Properties predicted by machine learning for materials that may not exist (not first-principles results):

hexagonal AlB2 (0001) on tetragonal Ca3BN3 (110) / ML-r2SCAN+rVV10 with HSE06 band edges (remark: this method failed a lab check) / n-type Schottky barrier 0.65 eV
P-3m1 HfTe2(0001) on Pmn21 Cu2HgSiS4(010) / ML-r2SCAN+rVV10 with HSE06 band edges (remark: this method failed a lab check) / n-type Schottky barrier 0.67 eV
L10 MnPt (110) on monoclinic B4C (010) / ML-r2SCAN+rVV10 with HSE06 band edges (remark: this method failed a lab check) / n-type Schottky barrier 2.45 eV
P4/nmm ZrS(001) on C2/c NdB3O6(10-1) / ML-r2SCAN+rVV10 with HSE06 band edges (remark: this method failed a lab check; 4f levels left out) / n-type Schottky barrier 2.86 eV
cubic TiN (100) on rhombohedral LaAlO3 (10-14) / ML-r2SCAN+rVV10 with HSE06 band edges (remark: this method failed a lab check) / n-type Schottky barrier 0.76 eV
cubic SrTl (110) on cubic SrF2 (111) / ML-r2SCAN+rVV10 with HSE06 band edges (remark: this method failed a lab check) / n-type Schottky barrier 1.67 eV
tetragonal TaP (001) on monoclinic HfO2 (10-1) / ML-r2SCAN+rVV10 with HSE06 band edges (remark: this method failed a lab check) / n-type Schottky barrier 1.40 eV
cubic CoAl (110) on tetragonal FeF2 (101) / ML-r2SCAN+rVV10 with HSE06 band edges (remark: this method failed a lab check) / n-type Schottky barrier 2.13 eV
orthorhombic ZrPtGe (001) on tetragonal InGaSb2 (001) [zincblende (100)] / ML-r2SCAN+rVV10 with HSE06 band edges (remark: this method failed a lab check) / n-type Schottky barrier 0.08 eV
rhombohedral HgIn (11-20) on monoclinic LaVO4 (011) / ML-r2SCAN+rVV10 with HSE06 band edges (remark: this method failed a lab check) / n-type Schottky barrier 0.78 eV
D022 NbGa3 (001) on monoclinic ZrO2 (111) / ML-r2SCAN+rVV10 with HSE06 band edges (remark: this method failed a lab check) / n-type Schottky barrier 1.24 eV
CsCl-type TbZn (100) on c-BN (110) / ML-r2SCAN+rVV10 with HSE06 band edges (remark: this method failed a lab check; 4f levels left out) / n-type Schottky barrier 2.72 eV
cubic TiN (100) on antiperovskite K3AuO (110) / ML-r2SCAN+rVV10 with HSE06 band edges (remark: this method failed a lab check) / n-type Schottky barrier 0.42 eV
hexagonal Dy (10-10) on cubic BaSnO3 (100) / ML-r2SCAN+rVV10 with HSE06 band edges (remark: this method failed a lab check; 4f levels left out) / n-type Schottky barrier -0.89 eV
orthorhombic RuB2 (110) on orthorhombic Ge2ON2 (110) / ML-r2SCAN+rVV10 with HSE06 band edges (remark: this method failed a lab check) / n-type Schottky barrier 1.43 eV
α-Ti2Se (010) on cubic C (110), coincidence cell 2 / ML-r2SCAN+rVV10 with HSE06 band edges (remark: this method failed a lab check) / n-type Schottky barrier 4.28 eV
R-3m PtCoO2(0001) on I-43d Th3Sb4(110) / ML-r2SCAN+rVV10 with HSE06 band edges (remark: this method failed a lab check) / n-type Schottky barrier 0.02 eV
hexagonal WC (10-10) on monoclinic HfSe3 (101) / ML-r2SCAN+rVV10 with HSE06 band edges (remark: this method failed a lab check) / n-type Schottky barrier 0.68 eV
Cmc21 MoP2(021) on R-3m RbDyO2(0001) / ML-r2SCAN+rVV10 with HSE06 band edges (remark: this method failed a lab check; 4f levels left out) / n-type Schottky barrier 4.30 eV
fcc Cu (100) on cubic LaP (100) / ML-r2SCAN+rVV10 with HSE06 band edges (remark: this method failed a lab check) / n-type Schottky barrier -0.45 eV
Im-3m Cs(110) on Pmn21 Cu3AsS4(110) / ML-r2SCAN+rVV10 with HSE06 band edges (remark: this method failed a lab check) / n-type Schottky barrier 0.23 eV
monoclinic Nb2Se (100) on rhombohedral BaGeF6 (01-12) / ML-r2SCAN+rVV10 with HSE06 band edges (remark: this method failed a lab check) / n-type Schottky barrier 1.42 eV
Pm-3m Fe4N(110) on R-3m B(10-11) / ML-r2SCAN+rVV10 with HSE06 band edges (remark: this method failed a lab check) / n-type Schottky barrier 1.47 eV
cubic FeCo (110) on tetragonal Ba2ZrO4 (001) / ML-r2SCAN+rVV10 with HSE06 band edges (remark: this method failed a lab check) / n-type Schottky barrier 1.18 eV